## Co(I) alloy at 650 K
ML-DFT-r2SCAN results
segregation free energy at grain boundaries (ΔF$_{seg}$): -1.27 eV

## YScO$_2$(O$_2$) [C2]
ML-DFT-r2SCAN results
incompressibility: 163 GPa

## Al$_2$GeTe [I$\bar{4}$2d], (110) face, from the bulk band edges
ML-r²SCAN+rVV10 results
IP: 5.08 eV

## a-B$_{0.68}$Si$_{0.18}$Te$_{0.14}$O$_{1.66}$
ML-r²SCAN+rVV10 results
remark: a learned potential made the glass
Young's modulus E: 34.9 GPa

## Li2BaSrAsP [P3m1], at 300 K
ML-r²SCAN+rVV10 results
lattice thermal conductivity κ$_{pure}$ of isotopically pure material: 2.75 W m⁻¹ K⁻¹

## monolayer GaTe on an Ag(100) electrode
ML-r²SCAN+rVV10 with HSE06 band edges results
remark: this method failed a lab check
E$_c$ − E$_F$ at the interface: 0.45 eV

## V$_2$NiAg$_{15}$Mo$_{15}$Se$_{24}$ [P1], Va$_{\mathrm{Se}}^{0}$ defect, in the selenium-rich limit
ML-r²SCANh results
ΔE$_f$: 2.83 eV

## Y3MnGeSe7 [P63], Y on Mn's site, in the growth that favours it most
ML-r²SCAN with HSE06 band edges results
remark: further charges may be stable
formation energy (E$_F$ = E$_g$/2): 1.04 eV

## UH8C6O6 [I4mm]
ML-DFT-r2SCAN results
remark: without LO-TO splitting
top zone-centre optical mode: 3205 cm-1

## Ca2H3B5O11 [C2]
ML-DFT-r2SCAN results
formation energy per atom: -2.48 eV atom⁻¹

## GdGaO$_3$(001) on a SnO$_2$(101) substrate
ML-r²SCAN+rVV10 results
remark: this method failed a lab check
ideal work of separation (W$_{sep}$): 2.82 J/m2

## Al$_{0.25}$In$_{0.75}$As/InP$_{0.4375}$As$_{0.5625}$ heterojunction, pseudomorphic on InP(001)
ML-HSE06 with spin–orbit coupling results
remark: this method failed a lab check
conduction band lineup (InAs$_{0.5625}$P$_{0.4375}$ measured from In$_{0.75}$Al$_{0.25}$As): -0.15 eV

## Sr$_3$NiNb$_2$O$_9$ [C2/m]
ML-DFT-HSE06 results
high-frequency dielectric constant ε$_∞$: 4.36

## Ba$_2$Al$_2$O$_5$ [Imma]
ML-DFT-r2SCAN results
remark: without LO-TO splitting
top zone-centre optical mode: 823 cm-1

## Nd$_2$Hf$_3$TcO$_{11}$ [Fd$\bar{3}$m]
ML-DFT-HSE06 results
high-frequency dielectric constant ε$_∞$: 4.55

## Co$_3$S$_4$ [I4/mmm]
ML-r²SCAN+rVV10 results
incompressibility: 101 GPa